Estimates from a network trained on simulations for real and hypothetical materials (not calculations):

With ML-DFT-r2SCAN, we obtain for a neutral vacant oxygen site in ThSc<sub>8</sub>Ca<sub>7</sub>O<sub>24</sub> (space group P-1) (oxygen-rich environment) a formation energy of -0.15 eV. With ML-r2SCAN+rVV10, we obtain for a neutral vacant scandium site in IrSc (space group Fm-3m) (scandium-rich environment) a formation energy of 4.54 eV. Calculations on a neutral Ga vacancy in HfVGa8 (space group P4/nmm) (Ga-rich) with ML-DFT-r2SCAN yield a formation energy of 0.42 eV. Calculations on a neutral Ni vacancy in NiFe2 (space group Pnma) (Ni-rich) with ML-DFT-r2SCAN yield a formation energy of 1.83 eV. With ML-DFT-r2SCAN, we obtain for a neutral O vacancy in CsReO4 (space group I41/a) (O-rich) a formation energy of 4.15 eV. Calculations on a neutral vacant gallium site in GaBeSiP<sub>3</sub> (space group C2) (gallium-rich environment) with ML-r2SCAN+rVV10 yield a formation energy of 4.44 eV. With ML-r2SCAN+rVV10, we obtain for a neutral vacant lanthanum site in AlLa<sub>3</sub>As<sub>2</sub>P<sub>2</sub> (space group P2) (lanthanum-rich environment) a formation energy of 6.44 eV. Calculations on a neutral O vacancy in BaNa3As9Pb3O28 (space group P-1) (O-rich) with ML-DFT-r2SCAN yield a formation energy of 1.68 eV. Calculations on a neutral vacant vanadium site in VPSe<sub>3</sub> (space group C2/m) (vanadium-rich environment) with ML-r2SCAN+rVV10 yield a formation energy of 3.13 eV. With ML-DFT-r2SCAN, we obtain for a neutral vacant nitrogen site in V<sub>18</sub>Ti<sub>14</sub>Hf<sub>5</sub>N<sub>42</sub> (space group P321) (nitrogen-rich environment) a formation energy of 0.96 eV. Calculations on a neutral Ag vacancy in Ag6SiO4(SeO4) (space group R3c) (Ag-rich) with ML-DFT-r2SCAN yield a formation energy of 0.66 eV. With ML-DFT-HSE06, we obtain for a neutral vacant oxygen site in PtPdHfO<sub>6</sub> (space group Pmn2<sub>1</sub>) (oxygen-rich environment) a formation energy of 2.16 eV. Calculations on a neutral vacant magnesium site in Ag<sub>14</sub>In<sub>16</sub>Mg<sub>3</sub>Ca (space group R3m) (magnesium-rich environment) with ML-DFT-r2SCAN yield a formation energy of 0.66 eV. With ML-DFT-r2SCAN, we obtain for a neutral Ni vacancy in Ni5La7 (space group C2/m) (Ni-rich) a formation energy of 0.61 eV. With ML-r2SCAN+U, we obtain for a neutral vacant silicon site in Ag<sub>3</sub>SiO<sub>4</sub> (space group P4/nmm) (silicon-rich environment) a formation energy of 11.47 eV. Calculations on a neutral vacant palladium site in Pd<sub>9</sub>Ir<sub>3</sub>Al<sub>8</sub>Sc<sub>4</sub> (space group P4/mmm) (palladium-rich environment) with ML-DFT-r2SCAN yield a formation energy of 1.17 eV.